Compound; Space group; Case; Functional; Remark; Result
non-crystalline antimony-phosphorus (87 at.% Sb and 13 at.% P); -; -; ML-r2SCAN+rVV10; a learned potential made the glass; Young's modulus 31.0 GPa
HfO2(110) (polar orthorhombic hafnia type)–Ce(111) interface; -; -; ML-r2SCAN+rVV10 with HSE06 band edges; -; φBn 1.65 eV
BBaCuS3; #12; -; ML-HSE06; -; predicted bandgap energy 2.13 eV
amorphous Hf56Al30Y14 oxynitride with 75% N; -; -; ML-r2SCAN+rVV10; a learned potential made the glass; energy of formation from the elements -2.09 eV/atom
W(100) (Im-3m)/ZnAl2Te4(100) (I-4) junction; -; -; ML-r2SCAN+rVV10; this method failed a lab check; work of separation per unit area 2.31 J/m²
KLaNaNbO5; #129; molybdenum on the niobium site; ML-r2SCAN with HSE06 band edges; further charges may be stable; (0/-) acceptor level above the valence band 4.56 eV
Sr4Ta3VO12; P4/mnc; -; ML-HSE06; -; predicted bandgap energy 0.00 eV
Bi2O7Rb2; #74; oxygen interstitial; ML-HSE06; further charges may be stable; (+/0) donor level above the valence band 1.05 eV
HgPd5Se; #123; -; ML-HSE06; -; predicted bandgap energy 0.00 eV
NiO6Sr2Tc(001) slab; #87; -; ML-r2SCAN; -; surface energy 1.22 J/m²
non-crystalline Nb-doped HfO2 (13 cation % Nb); -; -; ML-r2SCAN; a learned potential made the glass; static k value 19.9
Au3NbSe2S2; Cmm2; Co on Nb's site; ML-r2SCAN with HSE06 band edges; further charges may be stable; (+/0) donor level above the valence band 0.11 eV
YGa2 on InGaP2(110); -; -; ML-r2SCAN; -; areal energy density of the interface 0.20 J/m²
GaO3Y; #8; -; ML-r2SCAN+U; without LO-TO splitting; highest phonon wavenumber at q = 0 (without LO–TO splitting) 702 1/cm
non-crystalline Si25.8Al7.2Y3.4Ti1.5O44.6N17.4; -; -; ML-HSE06; a learned potential made the glass; predicted band gap (tail states included) 3.82 eV
Na2BaHgSb2; Pmc21; -; ML-r2SCAN+rVV10; -; shear modulus 18.2 GPa